Neural-network predictions (not first-principles results)

compound  space group  system  functional  remark  result
Lu2OI2  R-3m  -  ML-r2SCAN meta-GGA  -  B0 26 GPa
amorphous Nb89Ni11 oxide  -  -  ML-r2SCAN with HSE06's shift  a learned potential made the glass; this method failed a lab check  estimated optical band gap Eg from the Tauc plot 4.1 eV
HoPdBi  F-43m  -  ML-HSE06 hybrid DFT  -  clamped-ion dielectric permittivity ε(∞) 18
Te82Ga10Ge5As3 glass  -  -  ML-r2SCAN+D3  a learned potential made the glass  energy of formation (E_form) 0.0 eV/atom
Al0.6875Ga0.3125P/In0.1875Al0.0625Ga0.75As on GaAs(001)  -  -  ML-HSE06+SOC  this method failed a lab check  valence band step from In0.1875Al0.0625Ga0.75As to Al0.6875Ga0.3125P -0.8 eV
Cs2LiLa4CuSe8  C2/c  -  ML-r2SCAN+rVV10  -  hole effective mass 3.1 mₑ
Zn3Mn2W(PO4)6  P1  -  ML-r2SCAN+U  -  ΔEf -2.2 eV/atom
La2O3–Y2O3–SiO2–Ta2O5 glass (23.6 mol% La2O3, 22.8 mol% Y2O3, 42.5 mol% SiO2, 11 mol% Ta2O5)  -  -  an ML model of a learned potential  -  ρ_mass 5.4 g/cm^3
LaV3O9  P222  temperature: 300  ML-r2SCAN meta-GGA  -  Tr(κL)/3 of the isotopically pure material at room temperature (BTE, r2SCAN functional) 1.3 W/(m·K)
EuPd5Ag2  I4/mmm  -  ML-r2SCAN meta-GGA  -  bulk resistivity at room temperature 13 uOhm cm
AgCrThS4  P2/m  -  ML-r2SCAN meta-GGA  -  hole effective mass 0.9 mₑ
Ca3FeZn  C2/m  -  ML-r2SCAN meta-GGA  -  shear modulus G 13 GPa